amorphous Si44As41Ge15 oxide / ML-r²SCAN with HSE06's shift (remark: a learned potential made the glass; this method failed a lab check) / index of refraction at 633 nm: 1.61
a-Si0.443B0.557:H (30 at.% H, mass density 2.081 g cm⁻³) / ML-r²SCAN with HSE06's shift (remark: a learned potential made the glass; this method failed a lab check) / index of refraction at 633 nm: 3.3
a-Si-Ca-Zn-O-N (cation ratio Si:Ca:Zn = 86:10:4, N/(N+O) = 0.23) / ML-r²SCAN with HSE06's shift (remark: a learned potential made the glass; this method failed a lab check) / index of refraction at 633 nm: 1.64
a-Te0.75In0.19W0.06Ox / ML-r²SCAN with HSE06's shift (remark: a learned potential made the glass; this method failed a lab check) / index of refraction at 633 nm: 2.12
amorphous Hf74Y26 oxynitride with 49% N / ML-r²SCAN with HSE06's shift (remark: a learned potential made the glass; this method failed a lab check) / index of refraction at 633 nm: 2.42
a-Si-Hf-O-N (cation ratio Si:Hf = 51:49, N/(N+O) = 0.52) / ML-r²SCAN with HSE06's shift (remark: a learned potential made the glass; this method failed a lab check) / index of refraction at 633 nm: 2.14
amorphous Ga36Sn33Zn31 oxide / ML-r²SCAN with HSE06's shift (remark: a learned potential made the glass; this method failed a lab check) / index of refraction at 633 nm: 2.00
a-Hf-Al-O-N (cation ratio Hf:Al = 88:12, N/(N+O) = 0.27) / ML-r²SCAN with HSE06's shift (remark: a learned potential made the glass; this method failed a lab check) / index of refraction at 633 nm: 2.27
a-Sb–N–H (80 at.% Sb, 11 at.% N and 9 at.% H, mass density 2.344 g cm⁻³) / ML-r²SCAN with HSE06's shift (remark: a learned potential made the glass; this method failed a lab check) / index of refraction at 633 nm: 3.1
amorphous Si55N45 oxynitride with 14% N / ML-r²SCAN with HSE06's shift (remark: a learned potential made the glass; this method failed a lab check) / index of refraction at 633 nm: 1.74
a-Ta0.7Zr0.25Ba0.05Ox / ML-r²SCAN with HSE06's shift (remark: a learned potential made the glass; this method failed a lab check) / index of refraction at 633 nm: 2.11
amorphous boron yttrium oxide (Y/(B+Y) = 0.42) / ML-r²SCAN with HSE06's shift (remark: a learned potential made the glass; this method failed a lab check) / index of refraction at 633 nm: 1.76
a-La0.52Nb0.41Zr0.07Ox / ML-r²SCAN with HSE06's shift (remark: a learned potential made the glass; this method failed a lab check) / index of refraction at 633 nm: 2.10
amorphous Si61La23B11Al5 oxynitride with 89% N / ML-r²SCAN with HSE06's shift (remark: a learned potential made the glass; this method failed a lab check) / index of refraction at 633 nm: 2.14
a-Zn0.58Si0.28Ga0.14Ox / ML-r²SCAN with HSE06's shift (remark: a learned potential made the glass; this method failed a lab check) / index of refraction at 633 nm: 1.78
a-GeGaOx (Ge:Ga = 94:6) / ML-r²SCAN with HSE06's shift (remark: a learned potential made the glass; this method failed a lab check) / index of refraction at 633 nm: 1.65
amorphous C61Ca39 oxynitride with 40% N / ML-r²SCAN with HSE06's shift (remark: a learned potential made the glass; this method failed a lab check) / index of refraction at 633 nm: 1.85
amorphous Ge61Ba20Sr13Ca6 oxynitride with 29% N / ML-r²SCAN with HSE06's shift (remark: a learned potential made the glass; this method failed a lab check) / index of refraction at 633 nm: 1.90
amorphous Al62Nb38 oxide / ML-r²SCAN with HSE06's shift (remark: a learned potential made the glass; this method failed a lab check) / index of refraction at 633 nm: 1.93
a-Si-Sc-B-O-N (cation ratio Si:Sc:B = 44:33:23, N/(N+O) = 0.5) / ML-r²SCAN with HSE06's shift (remark: a learned potential made the glass; this method failed a lab check) / index of refraction at 633 nm: 1.96
a-Al0.67La0.16Ge0.14Y0.03Ox / ML-r²SCAN with HSE06's shift (remark: a learned potential made the glass; this method failed a lab check) / index of refraction at 633 nm: 1.77
a-Y0.7Zr0.19Al0.11Ox / ML-r²SCAN with HSE06's shift (remark: a learned potential made the glass; this method failed a lab check) / index of refraction at 633 nm: 2.00
a-B0.41Si0.41Al0.18Ox / ML-r²SCAN with HSE06's shift (remark: a learned potential made the glass; this method failed a lab check) / index of refraction at 633 nm: 1.48
a-Hf0.58Si0.2Ba0.15Ti0.07Ox / ML-r²SCAN with HSE06's shift (remark: a learned potential made the glass; this method failed a lab check) / index of refraction at 633 nm: 1.91
a-Ta0.32Nb0.29Sc0.23P0.16Ox / ML-r²SCAN with HSE06's shift (remark: a learned potential made the glass; this method failed a lab check) / index of refraction at 633 nm: 2.01
a-Hf-Al-O-N (cation ratio Hf:Al = 81:19, N/(N+O) = 0.16) / ML-r²SCAN with HSE06's shift (remark: a learned potential made the glass; this method failed a lab check) / index of refraction at 633 nm: 2.16
a-Al-Si-O-N (cation ratio Al:Si = 66:34, N/(N+O) = 0.2) / ML-r²SCAN with HSE06's shift (remark: a learned potential made the glass; this method failed a lab check) / index of refraction at 633 nm: 1.71
a-Si-Al-O-N (cation ratio Si:Al = 73:27, N/(N+O) = 0.69) / ML-r²SCAN with HSE06's shift (remark: a learned potential made the glass; this method failed a lab check) / index of refraction at 633 nm: 1.90
a-Zn-Si-O-N (cation ratio Zn:Si = 87:13, N/(N+O) = 0.5) / ML-r²SCAN with HSE06's shift (remark: a learned potential made the glass; this method failed a lab check) / index of refraction at 633 nm: 2.24
amorphous germanium titanium silicon oxide (Ti/(Ge+Ti+Si) = 0.31, Si/(Ge+Ti+Si) = 0.15) / ML-r²SCAN with HSE06's shift (remark: a learned potential made the glass; this method failed a lab check) / index of refraction at 633 nm: 1.78
a-Hf0.38Ti0.34Ca0.28Ox / ML-r²SCAN with HSE06's shift (remark: a learned potential made the glass; this method failed a lab check) / index of refraction at 633 nm: 2.08
a-Sn0.54Zn0.25Ge0.21Ox / ML-r²SCAN with HSE06's shift (remark: a learned potential made the glass; this method failed a lab check) / index of refraction at 633 nm: 2.01